Estimates only: a machine-learned model predicted what each named method would give, and no value below is a calculation or measurement. Some random noise has been added.

Q: What is the estimated HSE complex binding energy (positive if bound) for neutral pair from neutral constituents for Pt on Si's site next to interstitial W in diamond cubic Si (Fd-3m)? A: 1.9 eV.
Method: estimated r²SCAN; property: best-site segregation energy; structure: the C_i defect at the boundary between SiGe(110) and a film of Ir (remark: an idealized interface); value: -3.5 eV.
Within estimated HSE, the binding energy Eb for neutral defects (isolated defects minus complex) for the Mn_i–Ni_i pair in corundum (Al2O3) comes to 1.1 eV.
The estimated r2SCAN+rVV10 number for the film-substrate work of separation (including relaxation, with the impurity remaining on the surface where it is more stable) of the CuPd(110)/tetragonal zirconia-structured HfO2(101) interface with 0.57 ML of S (remark: this method failed a lab check: a work of adhesion's change between two substrates) is about 0.35 J/m^2.
This section concerns the CuPd(110)/LaAlO3(10-14) boundary decorated with 4.9 atoms of Mg per square nanometre (remark: this method failed a lab check: a work of adhesion's change between two substrates), whose work of separation (relaxed separated slabs minus the joined interface, per unit area, with the impurity on its preferred side) in estimated r2SCAN+rVV10 is 1.4 J/m^2.
[estimated HSE] The binding energy (positive means attraction) for neutral defects for Ba_Ga-Mo_i in beta-gallia (C2/m, No. 12) is 4.0 eV.
Going by estimated r²SCAN, the segregation energy per atom (most stable interface position minus a position inside the semiconductor) for Sn substituting for Si sitting between the Ta5Si3 film and the Si(111) surface (remark: an idealized interface) should be -0.17 eV.
Modelling the hafnium-vacancy pair (HfGa–VIn) in CuAu-I ordered As$_{2}$GaIn (P$\bar{4}$m2, atomically ordered alloy) with estimated HSE, one finds that the binding energy (positive if they attract) (between neutral defects) is about 0.8 eV.
Question: For In(101) on V-terminated VB2(0001) with S at a dose of 1.3e15 cm^-2 where the two meet (remark: not checked against measurements), what is the work of separation (relaxed, with the impurity staying on whichever surface gives the lower energy) in estimated r²SCAN? Answer: 0.3 J/m^2.
The estimated r²SCAN interface segregation energy for a single Ge atom replacing Si at the boundary between Si(100) and a film of ZrIr2 (relaxed from COD 1522490) (remark: an idealized interface) is -0.1 eV.
Based on estimated HSE, the binding energy (positive if they attract) (between neutral defects) for sodium substituting for germanium next to palladium substituting for silicon in zincblende SiGe (alloy in an ordered configuration) is estimated at 1.9 eV.
For the N_i defect placed at the TaGe2-on-Si(100) interface (remark: an idealized interface), the estimated r²SCAN dopant segregation energy (best interface site relative to the semiconductor interior, negative if the interface is preferred) is about -2.2 eV.
In the case of one F atom in an interstitial position at the interface that Si(110) forms with Sr5Ge3 (remark: an idealized interface), the segregation energy per atom (most stable interface position minus a position inside the semiconductor) from estimated r²SCAN is about -4.3 eV.
